ML estimates:

Calculations on Al₁₅BiC₈S₈ [C2] with ML-HSEsol yield an estimated band-gap energy of 0.6 eV.
With ML-HSE06 hybrid DFT, we obtain for NiAuF [Cmc21] an estimated band-gap energy of 0.0 eV.